Estimates, from a fitted model

Columns: ML-estimated fundamental band gap [eV]; ML-estimated thermal conductivity [W/(m K)]; ML-estimated volume per atom [Å³]
Cs$_{1.94}$Rb$_{0.06}$AgBiCl$_{2}$Br$_{4}$ = 2.41, 0.337, 34.7
KLaSnS$_{4}$ = 2.73, 1.07, 27.7
SmRb3As2S8 = 2.25, 0.79, 29.1
Cu0.297Na0.736In0.9099Ga0.1011Te1.956 = 1.23, 0.63, 31.2
KZnBO3 = 4.12, 2.55, 13.67
Pd$_{0.097}$Pt$_{0.873}$S$_{2}$ = 0.82, 48.8, 18.33
Al$_{2}$SiSnS$_{6}$ = 2.64, 1.17, 22.6
TlNdTe$_{2}$ = 0.96, 0.96, 35.2